Surrogate-model predictions

RbNdSe2 (0001) [R-3m] covered by tungsten carbide (11-20) [P-6m2] by surrogate r2SCAN+rVV10 (remark: this method failed a lab check: work of separation) -> W_sep 0.43 J m-2
tungsten diphosphide (010) [Cmc21] covered by Ru2Si (001) [Pnma] by surrogate r2SCAN+rVV10 -> W_sep 3.34 J m-2
zinc oxide (11-20) [P63mc] covered by Co2MnSi (110) [Fm-3m] by surrogate r2SCAN+rVV10 (remark: this method failed a lab check: work of separation) -> W_sep 1.58 J m-2
aluminum (111) [Fm-3m] covered by titanium digermanide (001) [Fddd] by surrogate r2SCAN+rVV10 -> W_sep 2.52 J m-2